| Crystal | Symmetry | System | Theory | Remark | Result |
|---|---|---|---|---|---|
| Ag6 Ba1 Ca1 Ge4 | Cmc21 | - | ML-DFT (r2SCAN) | - | lowest-energy plasmon 11.4 eV |
| Mg5Rh4Ir | P4/mmm | - | ML-DFT (r2SCAN) | - | lowest-energy plasmon 16.5 eV |
| monocalcium aluminate (CaAl2O4) | P-43m | - | ML-r2SCAN+U | - | longitudinal sound velocity 7.69 km s⁻¹ |
| F-43m AlP(110) on F-43m CdS(110) | - | - | ML-r2SCAN+rVV10 with HSE06 band edges | - | conduction-band offset (film minus the substrate) 0.78 eV |
| strontium hydride chloride (001) (P4/nmm)/SmSF(001) (P4/nmm) heterojunction, lattice match 2 | - | - | ML-r2SCAN+rVV10 with HSE06 band edges | 4f levels left out | conduction-band offset (film minus the substrate) 2.69 eV |
| In1 Pt1 Sc1 V2 | I-4m2 | - | ML-DFT (r2SCAN) | - | rms band velocity at the Fermi level 2.28 ×10⁵ m/s |
| Ca1 In1 Pt1 Sn1 | C2/m | - | ML-DFT (r2SCAN) | - | real permittivity ε′ at 633 nm -0.1 |
| Sr3YAs3 | Cmce | - | ML-r2SCAN+rVV10 | - | electron effective mass along [001] 0.60 mₑ |
| As9 Cu1 Ge2 Sn5 | Imm2 | - | ML-DFT (r2SCAN) | - | reflectance at 650 nm 42.9 % |
| Be3Zn3W2N8 | Pmn21 | - | ML-DFT (r2SCAN) | - | highest figure of merit for piezoelectric energy harvesting 2.06 GPa |
| Lu1 Mn2 Na1 O6 | P4/mmm | - | ML-DFT (r2SCAN) | - | magnon bandwidth 50 meV |
| Cs2Li4Mg2O5 | C2/m | - | ML-DFT (r2SCAN) | - | r2SCAN band gap without spin-orbit coupling 4.08 eV |
| Al2 Ge5 Pd5 | C2/m | - | ML-DFT (r2SCAN) | - | reflectance at 550 nm 59.6 % |
| Al1 Ga3 Ni3 Pd1 | R3 | - | ML-DFT (r2SCAN) | - | energy of the lowest non-ferromagnetic order relative to the ferromagnetic state 3 meV per magnetic atom |
| plutonium trifluoride (PuF3) | P63/mmc | - | ML-r2SCAN+U | - | electron density-of-states effective mass 19.1 mₑ |
| Ga2 Sb6 Se2 Si9 Te12 | R-3m | - | ML-r2SCAN+rVV10 shifted to the HSE06 gap | - | refractive index extrapolated to infinite wavelength 4.02 |
| Ra4 S15 Se5 Sn8 | I41/amd | - | ML-r2SCAN+rVV10 shifted to the HSE06 gap | - | n(589 nm) 2.60 |
| B8 Cd1 Si1 Zr3 | R-3m | - | ML-DFT (r2SCAN) | - | largest intraband plasma frequency 4.34 eV |
| Co4 Mn4 Ni2 Sn1 Ti1 | Pmmn | - | ML-DFT (r2SCAN) | - | current spin polarization 75 % |
| MgAl2C2(10-11) (P-3m1)/silica(01-11) (P3221) heterojunction | - | - | ML-r2SCAN+rVV10 with HSE06 band edges | - | conduction-band offset (film minus the substrate) -1.12 eV |
| Ga1 Mg1 Rh1 | F-43m | - | ML-DFT (r2SCAN) | - | interband imaginary permittivity ε″ at 0.75 eV 30.0 |
| amorphous (Al2O3)0.325(SiO2)0.583(CaO)0.093 | - | - | ML-r2SCAN+rVV10 | a learned potential made the glass | mean cation coordination number 4.32 |
| O2 S3 Sc2 Sn1 | Pnma | - | ML-r2SCAN + spin-orbit coupling | - | magnitude of the conduction-band spin splitting 0.0 meV |
| Cu2 Hg1 Sn1 Te4 | Pmn21 | - | ML-DFT (r2SCAN) | - | first-moment Debye temperature 209 K |
| Ti2Zn2Co6Ir | Cm | - | ML-DFT (r2SCAN) | - | interband imaginary permittivity ε″ at 5 eV 8.11 |
| Ba2BiNbO6 | Cmc21 | - | ML-DFT (r2SCAN) | - | maximum TSM electromechanical coupling k² 4.6 % |
| Ag7 F12 Ni1 | Pm | - | ML-r2SCAN+U | - | μ_0M 0.075 T |
| CaNi2MoO6 | P21/c | (102) surface, from the bulk band edges | ML-r2SCAN+U | - | CBM depth below vacuum 4.42 eV |
| RbNaPbF6 | P-31c | - | ML-r2SCAN + spin-orbit coupling | - | magnitude of the conduction-band spin splitting 0.0 meV |
| K2Cu3O4 | C2/m | - | ML-hybrid DFT (HSE06) | - | μ_0M 0.001 T |
| N2 S3 Y4 | Pnnm | - | ML-r2SCAN + spin-orbit coupling | - | conduction band spin splitting parameter α_c 0.0000 eV Å |
| Al1 Mg4 Y1 | C2/m | - | ML-DFT (r2SCAN) | - | C12 36 GPa |